Surrogate-model predictions

Task: estimate the ML-r²SCAN+rVV10 result for marcasite-type NiSb₂ (101) deposited on high-temperature hexagonal BaAl₂O₄ (0001) (remark: this method failed a lab check: work of separation).
Answer: work of separation per unit area 0.58 J/m^2

Q: What does ML-r²SCAN+rVV10 give for α-Ta (110) deposited on trigonal ZrS₂ (0001) (remark: this method failed a lab check: work of separation)?
A: The work of separation per unit area is 2.28 J/m^2.